{"formula": "YCuPS4", "sg": "I-4", "xc": "ML-r²SCAN+rVV10 and r²SCAN", "maximum d_33 over all directions [pC/N]": 14.7}
{"formula": "FeMnOS", "sg": "P63mc", "xc": "ML-r²SCAN and HSE06", "maximum d_33 over all directions [pC/N]": 8.7}
{"formula": "AgAl5S8", "sg": "P-42m", "xc": "ML-r²SCAN+rVV10 and r²SCAN", "maximum d_33 over all directions [pC/N]": 2.7}
{"formula": "Cu2BeSnS4", "sg": "I-42m", "xc": "ML-r²SCAN", "maximum d_33 over all directions [pC/N]": 1.4}